Estimated by a model fitted to DFT

C2/m CoGe(001) on Fm-3m Ca(110) | estimated r2SCAN+rVV10 | work of separation 2.5 J/m²
Im-3m Cs(110) on Cmce BaSiN2(010) | estimated r2SCAN+rVV10 (remark: this method failed a lab check: work of separation) | work of separation 0.3 J/m²
cubic Cu3TaSe4 (100)/tetragonal Sr3Ti2O7 (001) junction | estimated r2SCAN+rVV10 | work of separation 0.9 J/m²
CuPd (110)–α-cristobalite-type SiO2 (001) interface | estimated r2SCAN+rVV10 (remark: this method failed a lab check: a work of adhesion's change between two substrates) | work of separation 1.6 J/m²
cubic Li (110)/cubic CsPbF3 (100) junction | estimated r2SCAN+rVV10 (remark: this method failed a lab check: work of separation) | work of separation 0.9 J/m²
Ni (001)–C-terminated W2C (110) interface | estimated r2SCAN+rVV10 (remark: this method has passed no lab check, and failed one on pairs that react) | work of separation 3.8 J/m²
tetragonal AgAlS2 (101)/tetragonal AgIn5Se8 (001) junction | estimated r2SCAN+rVV10 | work of separation 0.5 J/m²
Pm-3m HfIr3(100) on Im-3m Li(110) | estimated r2SCAN+rVV10 | work of separation 3.7 J/m²
Nb (110)–VC (001) interface | estimated r2SCAN+rVV10 (remark: this method has passed no lab check, and failed one on pairs that react) | work of separation 4.2 J/m²
Cmcm CaTi2O4(010) on I4/mcm Ta2Si(101) | estimated r2SCAN+rVV10 | work of separation 2.5 J/m²
cubic ErMg (110)/orthorhombic Nb3B4 (001) junction | estimated r2SCAN+rVV10 | work of separation 3.3 J/m²
Im-3m Li(110) on P4132 Mo3Al2C(110) | estimated r2SCAN+rVV10 | work of separation 2.5 J/m²